Properties predicted by machine learning.

ML-r2SCAN with HSE06 band edges gives F-terminated diamond(100) contacted by BeCu (remark: this method failed a lab check) an n-type SBH of 1.3 eV.